Estimated by a model fitted to DFT

Calculations on Cd(10-11) [P6_3/mmc]/Mn5Ge3(10-10) [P6_3/mcm] with estimated r²SCAN+rVV10 yield an ideal work of separation of 1.66 J m-2. With estimated r²SCAN+rVV10, we obtain for FeCo(110) [Pm-3m]/W(111) [Im-3m] an ideal work of separation of 4.81 J m-2. Calculations on the Zr(0001)/polar orthorhombic hafnia-type ZrO2(110) interface with estimated r²SCAN+rVV10 (remark: this method failed a lab check: a work of adhesion's change between two substrates) yield an ideal work of separation of 2.47 J m-2. Calculations on Ia-3d Y3Al5O12(110) on Fm-3m PbF2(110) with estimated r²SCAN+rVV10 yield an ideal work of separation of 1.33 J m-2. Calculations on LaMg(111) [Pm-3m]/LaGa2(0001) [P6/mmm] with estimated r²SCAN+rVV10 yield an ideal work of separation of 2.34 J m-2. With estimated r²SCAN+rVV10, we obtain for Fm-3m Cu(110) on P63/mmc AgAlO2(10-10) (remark: this method failed a lab check: work of separation) an ideal work of separation of 1.23 J m-2. Calculations on TaAs(001) [I4_1md]/TbN(100) [Fm-3m] with estimated r²SCAN+rVV10 (remark: this method failed a lab check: work of separation) yield an ideal work of separation of 3.81 J m-2. Calculations on Immm V3B4(001) on Ibam Na3AgO2(110) with estimated r²SCAN+rVV10 (remark: this method failed a lab check: work of separation) yield an ideal work of separation of 1.73 J m-2.